| Formula | Symmetry | System | Method | Remark | Result |
|---|---|---|---|---|---|
| Pt2MgCaGe2 | P-3m1 | - | ML-r²SCAN, quasi-harmonic to first order | - | mean linear thermal expansion at 300 K by r2SCAN 14.4 10⁻⁶/K |
| Ba2Fe2O5/4H-SiC interface | - | - | ML-r²SCAN with hybrid band edges | a learned potential made the glass; this method failed a lab check | electron barrier 0.27 eV |
| Pd3Co3C | P31m | point defect V_C^0, C-rich | ML-DFT-r2SCAN | - | formation energy 0.10 eV |
| SnVTiC | P63mc | - | ML-DFT-HSE06 | - | estimated band gap 0.00 eV |
| FeMnH6 | P-1 | - | ML-r²SCAN+U+rVV10 | without LO-TO splitting | highest zone-center phonon 1951 cm-1 |
| non-crystalline In-Sn-W-O (cation ratio In:Sn:W = 68:19:13) | - | - | ML-DFT-r2SCAN | a learned potential made the glass | static dielectric constant 16.6 |
| NiLa3N3 | P3m1 | - | ML-DFT-r2SCAN | - | estimated band gap 0.00 eV |
| Zn4TeSe3 | P-43m | Te and Zn on each other's sites, charge: 0 | ML-r²SCAN+rVV10 | - | energy to exchange two nearby atoms 5.58 eV |
| AlHf3N(130) surface | Cmcm | - | ML-RPBE | - | adsorption energy of N by RPBE -2.45 eV |
| ZnO (10-10) contacted by MgB2 | - | - | ML-DFT-r2SCAN | - | interface energy -1.58 J/m² |
| NbBa5N5 | P-421m | barium vacancy hopping, ion charge: 2, path: the easiest | ML-HSE06 on a learned potential's paths | - | migration barrier 0.78 eV |
| non-crystalline tungsten-arsenic-selenium (47 at.% W, 10 at.% As and 43 at.% Se) | - | - | ML-r²SCAN+rVV10 | a learned potential made the glass | density 10.22 g/cm³ |
| BiCu2Cs4As | Amm2 | - | ML-r²SCAN+rVV10 | - | electron effective mass 0.40 m_e |
| Cs2CN2 | Immm | - | ML-DFT-HSE06 | - | estimated band gap 3.67 eV |
| γ-Mg2GeO4 | - | point defect Ga_Ge | ML-DFT-HSE06 | further charges may be stable | transition level above valence band (0/-1) 1.15 eV |
| NbFeO4 | P2/c | 300 K | ML-r²SCAN+U | - | isotopically pure lattice thermal conductivity 8.0 W/(m K) |
| NiCuPS3 | P212121 | point defect P_i | ML-DFT-HSE06 | further charges may be stable | transition level above valence band (+1/0) 0.71 eV |
| Al4SbAs3 | P-43m | Mg on Al's site | ML-DD-RSH-CAM | further charges may be stable | transition level above valence band (0/-1) 0.15 eV |
| Pr0.8Al0.2O1.5/4H-SiC interface | - | - | ML-r²SCAN with hybrid band edges | a learned potential made the glass; this method failed a lab check; 4f levels left out | electron barrier 0.31 eV |
| In0.25Ga0.75As0.75Sb0.25/InAs1−xPx (x = 0.0625) heterostructure, coherently strained to (001)-oriented Al0.75Ga0.25Sb | - | - | ML-HSE06 + spin-orbit coupling | this method failed a lab check | hole barrier from the first layer into the second 0.38 eV |
| MgHgS2 | R-3m | - | ML-DFT-r2SCAN | - | electron effective mass 0.39 m_e |
| La2NaKO4 | P21/m | - | ML-DFT-r2SCAN | - | static dielectric constant 17.1 |
| Sn4AuNi | P4/mmm | - | ML-DFT-r2SCAN | - | bulk modulus 82 GPa |
| Sn7TiMg16Si8N32 | Cm | - | ML-r²SCANh | - | formation energy -0.94 eV/atom |
| MnGe | C2/m | - | ML-DFT-r2SCAN | - | shear modulus 51 GPa |
| Sr3Ba2P2O2(100) surface | I4/mmm | from the bulk band edges | ML-DFT-r2SCAN | - | ionization potential 2.51 eV |
| Ca2CN2F2 | P63/mmc | - | ML-r²SCAN+rVV10 | - | estimated band gap 4.49 eV |
| ZnO (000-1) contacted by Mo | - | - | ML-DFT-r2SCAN | - | interface energy -0.28 J/m² |
| amorphous Ge32Ga12Se56 | - | - | ML-r²SCAN+rVV10 | a learned potential made the glass | density 4.69 g/cm³ |
| non-crystalline (Hf0.67Zr0.29Ti0.04)O2 | - | - | ML-r²SCAN+rVV10 | a learned potential made the glass | formation energy -3.70 eV/atom |
| Cs2HfTe3 | P21/c | - | ML-DFT-r2SCAN | - | formation energy -1.21 eV/atom |
| Ga2KSbSe2 | P-4m2 | - | ML-r²SCAN+rVV10 | - | shear modulus 21.9 GPa |